| Formula | Space group | Case | Theory | Remark | Result |
|---|---|---|---|---|---|
| La2Cu3O6 | Cmmm | (010) surface | ML-DFT-r2SCAN | - | work function 5.85 eV |
| amorphous magnesium titanium niobium oxide (Mg0.45Ti0.33Nb0.22O1.66) | - | - | ML-r2SCAN+rVV10 | a learned potential made the glass | density 3.97 g/cm³ |
| cubic Ni4SeTe3 | P-43m | migration of the Ni vacancy, ion charge: 2, path: the easiest | ML-HSE06 on a learned potential's paths | - | migration barrier 0.89 eV |
| tetragonal Al4As3CuSe2(0 0 1) surface | I-4m2 | - | ML-DFT-r2SCAN | - | ionization potential 5.54 eV |